* Li3Zn2AgAu3 (space group R3m): ML-r2SCAN reflectance (λ = 450 nm) 71 %
* Al5Tc5Mg2 (space group Cm): ML-r2SCAN reflectance (λ = 450 nm) 52 %
* Co5NiSn3 (space group P63/mcm): ML-r2SCAN reflectance (λ = 450 nm) 44 %
* CaSc2Zn2Si2 (space group R-3m): ML-r2SCAN reflectance (λ = 450 nm) 47 %